Surrogate-model predictions

rhombohedral CdCl₂(0001) with a cubic YP(100) overlayer
functional: estimated r²SCAN+rVV10
remark: this method failed a lab check: work of separation
work of separation: 0.32 J m⁻²

F-43m SiC(100) on R-3m CuAlO2(11-20)
functional: estimated r²SCAN+rVV10
work of separation: 3.07 J m⁻²

trigonal CdAs₂O₆(101̄2) with a CrB-type TaB(111) overlayer
functional: estimated r²SCAN+rVV10
remark: this method failed a lab check: work of separation
work of separation: 2.68 J m⁻²

tetragonal MnO₂(101) with an orthorhombic NiGe(001) overlayer
functional: estimated r²SCAN+rVV10
remark: this method failed a lab check: work of separation
work of separation: 1.84 J m⁻²

Im-3m Nb(100) on Cmc21 MoP2(010)
functional: estimated r²SCAN+rVV10
work of separation: 4.61 J m⁻²

rhombohedral NaErS₂(0001) with a hexagonal Ti₂GaC(0001) overlayer
functional: estimated r²SCAN+rVV10
remark: this method failed a lab check: work of separation
work of separation: 1.48 J m⁻²

monoclinic NbAs₂(101̄) with a tetragonal HfSiS(001) overlayer
functional: estimated r²SCAN+rVV10
work of separation: 0.62 J m⁻²

rhombohedral BaNiF₆(112̄0) with a trigonal Ag₂F(011̄1) overlayer
functional: estimated r²SCAN+rVV10
remark: this method failed a lab check: work of separation
work of separation: 1.02 J m⁻²

body-centered cubic Ta(100) with a rhombohedral Ti₈C₅(011̄5) overlayer
functional: estimated r²SCAN+rVV10
work of separation: 3.5 J m⁻²

cubic Cs₂GeF₆(110) with a tetragonal WSi₂(101) overlayer
functional: estimated r²SCAN+rVV10
remark: this method failed a lab check: work of separation
work of separation: 0.49 J m⁻²

B32 LiGa(100) with a monoclinic Ir₄Si₅(001) overlayer
functional: estimated r²SCAN+rVV10
work of separation: 2.34 J m⁻²

cubic Si(100) with a monoclinic Cu₂GeSe₃(010) overlayer
functional: estimated r²SCAN+rVV10
work of separation: 1.69 J m⁻²

cubic FeRh(100) with a 3C-Ag(111) overlayer
functional: estimated r²SCAN+rVV10
work of separation: 2.74 J m⁻²

rhombohedral NaScO₂(101̄4) with a face-centered cubic Al(100) overlayer
functional: estimated r²SCAN+rVV10
remark: this method failed a lab check: work of separation
work of separation: 0.68 J m⁻²

monoclinic Pt₃Si(101̄) with a cubic ScPt(110) overlayer
functional: estimated r²SCAN+rVV10
work of separation: 3.55 J m⁻²

film of Au(001) on RuB₂(110)
functional: estimated r²SCAN+rVV10
remark: this method has passed no lab check, and failed one on pairs that react
work of separation: 2.95 J m⁻²